Wherever a method is named below, the value is a machine-learned estimate of what it would give, not a calculation or measurement. Some random noise has been added.

Entry for the amorphous Y2Zr2O7/Si3Ge(001) interface with an extra F atom between lattice sites (remark: an idealized interface; a learned potential made the glass): ML-DFT-r2SCAN interfacial segregation energy = -1.5 eV.
The segregation energy (minimum dopant energy over interface sites minus its energy within the semiconductor) obtained with ML-DFT-r2SCAN for a single Ga atom replacing Si placed at the amorphous Sc0.8Y0.2O1.5-on-Si(001) interface (remark: an idealized interface; a learned potential made the glass) is about 0.1 eV.
For an interface between Y2In and SiGe(001) containing Pt at an interstitial site (remark: an idealized interface), we find the ML-DFT-r2SCAN interface segregation energy (lowest-energy interface site minus semiconductor bulk site) to be -3.3 eV.
Turning to Te on the Si sublattice at the interface that Si(111) forms with TaCr2 (remark: an idealized interface), the ML-DFT-r2SCAN solute segregation energy (energy with the dopant at its preferred interface site less that with it in the semiconductor) amounts to about -1.6 eV.
The ML-DFT-r2SCAN result for the interfacial dopant segregation energy of Te on a host lattice site at the amorphous Al2O3/Si(001) interface (remark: an idealized interface; a learned potential made the glass) is -2.84 eV.
Q: What is the ML-DFT-r2SCAN bulk-to-interface transfer energy (dopant energy at the best interface site minus that in the semiconductor) for P occupying one Si site where Pd meets Si(001) (remark: an idealized interface)? A: -0.7 eV.
Within the ML-DFT-r2SCAN approximation, the minimum segregation energy (interface minus semiconductor interior, at the most favourable site) for substitutional Ge at the TiPt3/Si(001) interface (remark: an idealized interface) takes the value 0.49 eV.
Modelling one Au atom in an interstitial position in the interfacial region of amorphous Si0.6Ca0.4O1.16N0.29/SiGe(001) (remark: an idealized interface; a learned potential made the glass) with ML-DFT-r2SCAN, one finds that the segregation energy (minimum dopant energy over interface sites minus its energy within the semiconductor) is about -1.1 eV.
The ML-DFT-r2SCAN number for the interfacial segregation energy (energy at the preferred interface site, taking the semiconductor interior as zero) of one Fe atom in an interstitial position at the junction of CaPb3 and Si(001) (remark: an idealized interface) is -2.0 eV.
With the ML-DFT-r2SCAN functional, the bulk-to-interface transfer energy (dopant energy at the best interface site minus that in the semiconductor) for the Eu/Si(001) heterointerface hosting a single Be atom replacing Si (remark: an idealized interface) works out to about -2.2 eV.
Using ML-DFT-r2SCAN, we find that the interfacial dopant segregation energy for a substitutional C atom at the interface of Si(001) with an overlayer of Ta2Ni (remark: an idealized interface) is -1.34 eV.
Method: ML-DFT-r2SCAN; property: interface segregation energy (lowest-energy interface site minus semiconductor bulk site); structure: a single Co interstitial where In (body-centred tetragonal) meets Si(110) (remark: an idealized interface); value: about -1.6 eV.
If you need the segregation energy for a substitutional B atom where HfNi2Si2 meets Si(001) (remark: an idealized interface), ML-DFT-r2SCAN gives about -0.8 eV.
This section concerns Ga at a site normally held by Si at the buried interface of TaSi2 (CrSi2 type)-covered SiGe(110) (remark: an idealized interface), whose interfacial segregation energy (energy at the preferred interface site, taking the semiconductor interior as zero) in ML-DFT-r2SCAN is about -0.5 eV.
With the ML-DFT-r2SCAN functional, the interfacial segregation energy (energy at the preferred interface site, taking the semiconductor interior as zero) for Sb on the Ge sublattice at the boundary between Ge(111) and a film of Mo3Si (remark: an idealized interface) works out to about -1.09 eV.
What does ML-DFT-r2SCAN give for the bulk-to-interface segregation energy of Se at a site normally held by Ge at the junction of Zr5Si3 and Ge(110) (remark: an idealized interface)? about -2.33 eV.
